At the ML-r2SCAN+rVV10 level, C30H30Ta6O4 in P-1 shows a valence-band separation Ev1 − Ev2 of 0.036 eV.